Estimates for ideal, clean interfaces

{"compound": "NbGe2(10-11) on a ZrTe5(010) substrate", "method": "estimated r2SCAN+rVV10", "work of separation (WoS) [J/m^2]": 0.9}
{"compound": "Er(10-10) on a Ru2B3(10-11) substrate", "method": "estimated r2SCAN+rVV10", "work of separation (WoS) [J/m^2]": 4.3}
{"compound": "GaAs(111)B on a BaS3(101) substrate", "method": "estimated r2SCAN+rVV10", "work of separation (WoS) [J/m^2]": 0.9}
{"compound": "Fd-3m Lu2Ti2O7(100) on Fm-3m SrSe(100)", "method": "estimated r2SCAN+rVV10", "work of separation (WoS) [J/m^2]": 0.5}
{"compound": "P6/mmm LaCu2(10-10) on C2/m Hf2Te(001)", "method": "estimated r2SCAN+rVV10", "work of separation (WoS) [J/m^2]": 1.6}
{"compound": "1T'-MoTe2(001) on a cubic C(110) substrate", "method": "estimated r2SCAN+rVV10", "remark": "this method failed a lab check: work of separation", "work of separation (WoS) [J/m^2]": 0.5}
{"compound": "Y(0001) deposited on orthorhombic perovskite-type CaTiO3(001)", "method": "estimated r2SCAN+rVV10", "remark": "this method failed a lab check: a work of adhesion's change between two substrates", "interfacial cleavage energy [J/m^2]": 2.2}
{"compound": "Nb2Se(100) on a Cr(100) substrate", "method": "estimated r2SCAN+rVV10", "work of separation (WoS) [J/m^2]": 2.3}